Ba3 In2 O6 (space group No. 139), barium vacancy hopping, ion charge: 2, path: the easiest by ML-HSE06 on a learned potential's paths → migration barrier 1.1 eV
Ni2La (space group Pnma), Ni migration by the vacancy mechanism, path: the easiest by ML-r2SCAN on a learned potential's paths → migration barrier 0.8 eV